formula; space group; functional; result
Sr12Zn15In3Ga4; Cmcm, #63; ML-r2SCAN meta-GGA; maximum Drude plasma frequency 2.70 eV
Tb3Ga4Sb2Pt6; P3m1; ML-r2SCAN meta-GGA; universal elastic anisotropy index 0.242
Ca6Sc2TiGa3; P3m1; ML-r2SCAN meta-GGA; V/N 28.8 Å3/atom
SrLiZn2Ga; Imm2, #44; ML-r2SCAN meta-GGA; daylight transmittance of a 10 nm film 32.7 %
Sr5P2OSe; Cmc21; ML-r2SCAN+SOC; r2SCAN+SOC band gap 1.43 eV
K3(TeO4)F; I4/mcm, #140; ML-r2SCAN meta-GGA; highest polar LO phonon frequency 846 cm-1
Ba3Sc2TiPt3O14; P-1, #2; ML-r2SCAN meta-GGA; predicted band gap volume deformation potential -1.56 eV
barium platinate; P-3c1, #165; ML-HSE06 hybrid DFT; predicted smallest valence-to-conduction band separation at the same k-point 3.71 eV
V2Co2Bi; P4/mbm; ML-r2SCAN meta-GGA; width of the magnon spectrum 378 meV
CsCa2BiCl8; P2/m; ML-r2SCAN meta-GGA; r²SCAN bandgap excluding SOC 4.13 eV
AgHfO(AsO4); C2/c, #15; ML-r2SCAN meta-GGA; vib. free energy (200 K) 47.8 meV per atom
DyBiIn; P-62m; ML-r2SCAN meta-GGA; E-modulus 64 GPa